Estimates, from a fitted model

For each compound: ML-estimated Debye temperature [kelvins]; ML-estimated melting point [K]; ML-estimated hardness H [HV]; ML-estimated Young's modulus [GPa]
Na₀.₈₈Ta₃O₀.₁₅N₃.₈₅ is 429, 2600, 2200, 360
Tm₅Rh₂Zn₄ is 236, 1300, 380, 90
In₀.₉₇₄₈Ir₀.₀₂₅₂ is 131, 430, 52, 27
Pnma HfSb is 249, 1900, 380, 140
Gd₀.₉Ce₀.₁Pt₂ is 238, 2200, 576, 180
BaSbV (P6̄m2, no. 187) is 197, 1600, 270, 57
As2Pb is 180, 870, 200, 54
HoAsRuO is 322, 1900, 685, 150
HfCoGe is 351, 1900, 900, 230
CeZn4Sn8 is 213, 780, 250, 75
Tl₂Ni₃ is 231, 1100, 390, 100
TiZnAs₂Rh₂ is 294, 1400, 612, 160
Y₀.₉₄Er₀.₀₆Fe₂ is 330, 1500, 528, 110
Pr₀.₉₈Sb₀.₆₄₈Ce₀.₁₆₂Te₁.₂₁ is 206, 1800, 240, 74
Hf2Te3MoO13 is 293, 1200, 460, 80
TbCrSb₃ is 221, 1300, 310, 80
Na₀.₄Li₁.₆H₄Pt is 318, 780, 220, 51
NbTmTiVEr is 214, 1400, 240, 90
BaAs₂RuPt is 238, 1600, 460, 110
Tm₅Ni₂Ag₄ is 200, 1200, 320, 78
BaAu₄Tl₂ is 129, 980, 190, 47
Ti₀.₅₇V₀.₄₃Co₂Sn (Fm3̄m, no. 225) is 374, 1600, 800, 190
Ir0.58Rh0.324In0.036Se2 is 234, 1400, 410, 110
Li₂Au₂.₉₄Pd₀.₀₆P is 177, 980, 270, 66
Fe₀.₆₇P₀.₃₃ (Im3̄m, no. 229) is 524, 1500, 900, 250
In₂Ga₃ is 183, 350, 120, 40
Ba0.42Ni4Sb3.78Sn8.22 is 261, 970, 400, 100
CsZnBi is 140, 890, 120, 31
LuTiIr is 212, 1900, 620, 90
YbCu₀.₄₈Ge₂Rh₁.₅₂ is 255, 1500, 576, 120
WZn3N is 329, 1300, 662, 200
ScInPd₂ is 269, 1700, 300, 120